Machine-learning estimates, not calculations

We ran ML-estimated HSE06 on a complex of N at the O position and an O vacancy in polar orthorhombic hafnium oxide (Pca21) and found that its pairing energy ((N(O)-V(O))^{-3} from N(O)^{-1} + V(O)^{-2}, isolated defects minus complex) is -0.12 eV.